Surrogate-model predictions

Calculations on a film of tetragonal TiH2(101) on tetragonal Cu2CdSnTe4(101) with ML-r2SCAN+rVV10 (remark: this method failed a lab check: work of separation) yield a work of separation of 1.22 J/m².